Surrogate-model predictions

With ML-estimated HSE06, we obtain for Ta interstitial with charge +3 in bixbyite In2O3 a migration enthalpy of 1.77 eV. With ML-predicted r2SCAN, we obtain for N(i) carrying total charge -1 in Ga2O3 [C2/m] (β-phase) an activation energy for migration of 1.55 eV.